# Machine-learning estimates

formula & symmetry & case & method & remark & (0/-1) acceptor level below the conduction band [eV] \\
\hline
CdMg2S3 & Fdd2 & S on Mg's site & ML-r2SCAN with HSE06 band edges & further charges may be stable & 1.29 \\